Surrogate-model predictions

compound, symmetry, case, method, result
hafnium silicate (HfSiO4), "I41/amd, tetragonal", (Si_Hf–As_O) defect complex, ML-estimated HSE06 hybrid DFT, binding energy (positive if they attract) (As_O(-1) + Si_Hf(-2) → As_O–Si_Hf(-3)) 0.63 eV
rhombohedral lanthanum aluminate, "R-3c, rhombohedral", (W_Al–Nb_La) defect complex, estimated HSE06 hybrid DFT, binding energy (positive if they attract) (Nb_La(+1) + W_Al(+1) → Nb_La–W_Al(+2)) 0.36 eV